# ML estimates for known or invented materials (not calculations)

According to ML-r2SCAN with HSE06 band edges, a substitutional La impurity at the Sr site in SrBi₆O₄(PO₄)₄ [P1̄] (in the growth limit that most favours this defect) (remark: further charges may be stable) has an E_form (E_F at midgap) of -0.63 eV. According to ML-r2SCAN+rVV10, LiNbSeS [Pnma] (remark: without LO-TO splitting) has an ω_max(Γ) of 439 cm-1. At the ML-r2SCAN+rVV10 level, melt-quenched amorphous SnGeTeSe (atomic ratio Sn:Ge:Te:Se = 18:30:19:33) (remark: a learned potential made the glass) shows a gravimetric density of 5.33 g/cm^3. According to ML-r2SCAN, ScZr₂Ti₂ [Cmcm] has an enthalpy of formation of 0.08 eV atom⁻¹. According to ML-r2SCAN, the LiTa₃Ru₄ (100) surface [I4/mmm] has a surface formation energy of 2.77 J/m^2. According to ML-r2SCAN+rVV10 with HSE06 band edges, an Er monovacancy in K₂NaErF₆ [Fm3̄m] (in the growth limit that most favours this defect) (remark: further charges may be stable) has an E_form (E_F at midgap) of 0.02 eV. At the ML-r2SCAN level, CsMo₃Se₃ [P6₃/m] shows a predicted energy band gap of 0.00 eV. At the ML-r2SCAN+rVV10 with HSE06 band edges level, 1L GeS in contact with Ag(110) (remark: this method failed a lab check) shows a φ_Bn of 0.79 eV. According to ML-r2SCAN, a Ga₃Cu electrode on a-HfSiO₄ (remark: a learned potential made the glass) has a W_sep (unrelaxed) of 0.37 J/m^2. According to ML-r2SCAN+rVV10, NbFeTe₃ (2L) (remark: this method failed a lab check) has an interfacial work of separation of 0.336 J/m^2. At the ML-r2SCAN level, Ti3NbCdC3 [P63/mmc] shows a bulk modulus B_0 of 170 GPa. According to ML-r2SCAN+rVV10 with HSE06 band edges, Im3̄m Nb(110) on a P2₁/c NdPO₄(010) substrate (remark: this method failed a lab check; 4f levels left out) has a φ_Bn of 2.64 eV. At the ML-r2SCAN level, Np₄Pa₄PdRh₂Au [P312] shows an elastic shear modulus of 37.4 GPa. According to ML-HSE06, the TlGdTe₂ (101̄4) surface [R3̄m] (from the bulk band edges) has an ionization energy of 4.13 eV. At the ML-r2SCAN+rVV10 level, melt-quenched amorphous Ge–Nb–Si–O (17.1 at.% Ge, 10.4 at.% Nb, 4.1 at.% Si and 68.4 at.% O) (remark: a learned potential made the glass) shows a Young's modulus of 51.4 GPa. According to ML-r2SCAN+rVV10, Cmcm ZrGe2(010) on I-42d CuInTe2(110) (remark: this method failed a lab check) has a separation work of 1.44 J/m^2.